Surrogate-model predictions

crystal  symmetry  system  method  result
beta-Ga2O3  C2/m  Mo on Ga's site next to Ta on Ga's site  ML-predicted HSE  complex binding energy (Mo_Ga• + Ta_Ga•• ⇌ (Mo_Ga–Ta_Ga)•••, energy released on pairing) -0.59 eV
3C-SiC  F-43m  B on Si's site next to interstitial vanadium (V, which isn't a vacancy)  ML-estimated HSE  complex binding energy (B_Si′ + vanadium_i••• ⇌ (B_Si–vanadium_i)••, energy released on pairing) 3.19 eV
diamond cubic silicon  -  vanadium interstitial neighboring a F interstitial  surrogate HSE  complex binding energy (Fermi energy at mid-gap, energy released on pairing) 0.94 eV
monoclinic ZrO2  P21/c  vacancy of Zr next to interstitial Cu  ML-HSE  complex binding energy (V_Zr′′′′ + Cu_i• ⇌ (V_Zr–Cu_i)′′′, energy released on pairing) 2.79 eV
monoclinic HfO2  P21/c  Y on Hf's site next to interstitial O  ML-HSE  complex binding energy (Y_Hf× + O_i•• ⇌ (Y_Hf–O_i)••, energy released on pairing) 0.72 eV
theta-alumina  -  (Cr_i + Zn_Al) complex  estimated HSE  complex binding energy (Fermi energy at the valence band edge, energy released on pairing) 0.84 eV